In place of calculations or measurements, all entries below give a machine-learned model's estimate of what the named method would yield. Some random noise has been added.

Here the interfacial segregation energy (energy at the preferred interface site, taking the semiconductor interior as zero) for the Gd3Si5/Si(110) heterointerface hosting an interstitial Ag atom (remark: an idealized interface) is given by ML-estimated r2SCAN as -1.99 eV.
With the ML-estimated HSE06 functional, the neutral complex binding energy for the Y-on-Ge substitution directly beside Ga occupying one Si site in SiGe, ordered as zinc blende (the real alloy is random) works out to about 0.7 eV.
Estimated association energy (energy released on pairing, with all species neutral) for interstitial Hf next to the Ru interstitial in SnO2 (ML-estimated HSE06): -0.5 eV.
We consider Pt(111) on O-ended delafossite-type PtCoO2(0001) with Cr at a dose of 4.2e14 cm^-2 between them (remark: this method has passed no lab check, and failed one on pairs that react), for which the ML-estimated r2SCAN+rVV10 work of adhesion (energy per area to part the interface into relaxed surfaces, leaving the impurity where the energy is lower) is 2.5 J/m².
Checked the ML-estimated HSE06 defect-defect binding energy for rutile GeO2 containing interstitial Sc and As substituting for Ge as nearest neighbours (remark: all defects neutral) and got 1.0 eV.
Modelling substitutional B at the interface of Lu (hcp) on SiGe(110) (remark: an idealized interface) with ML-estimated r2SCAN, one finds that the interface segregation energy is about -1.2 eV.
The ML-estimated HSE06 prediction for the binding energy (cost of moving the two defects far apart, all species neutral) of substitutional Cu directly beside an interstitial H atom in Si is 1.86 eV.
The predicted segregation energy (negative when the best interface site is more stable than a site inside the semiconductor) for Mg occupying one Si site at the Si(111) face beneath a layer of Nb3Ga (remark: an idealized interface), using ML-estimated r2SCAN, is -2.9 eV.
The ML-estimated r2SCAN prediction for the segregation energy of B on the Si sublattice at the Ta/SiGe(110) interface (remark: an idealized interface) is about -1.41 eV.
What does ML-estimated r2SCAN give for the energy of segregation (dopant at the optimal interface site minus dopant in the semiconductor) of the W_i defect at the junction of Ru and Ge(001) (remark: an idealized interface)? -3.3 eV.
According to ML-estimated r2SCAN, the interfacial work of separation for CuAl2-type Ni2B(112) coated with NiAl(110), with N at 0.20 monolayer coverage at the boundary (remark: not checked against measurements) equals 2.39 J/m².
Result for a defect pair in zinc-blende GaAs with an extra B atom between lattice sites next to the S_As substitutional defect, ML-estimated HSE06 level, binding energy (drop in energy from two distant neutral defects to one neutral pair): 1.6 eV.
